## SrLa$_4$Pd$_5$ in C2
ML-r²SCAN results
shear modulus G: 19 GPa

## TiCrRuGa in F-43m
ML-r²SCAN results
shear modulus G: 103 GPa

## Pt$_5$Si in P1
ML-r²SCAN results
shear modulus G: 48 GPa

## Sr$_3$La$_3$Al$_2$Bi$_2$ in P4/mmm
ML-r2SCAN+rVV10 results
shear modulus G: 25 GPa

## CaPbCu$_2$F$_8$ in P4/mcc
ML-r2SCAN+U results
shear modulus G: 29 GPa

## SrSF in I4/mmm
ML-r²SCAN results
shear modulus G: 29 GPa

## ZnBe(CN2)2 in I-42d
ML-r²SCAN results
shear modulus G: 32 GPa

## MgZrSrGa in Pmmm
ML-r²SCAN results
shear modulus G: 31 GPa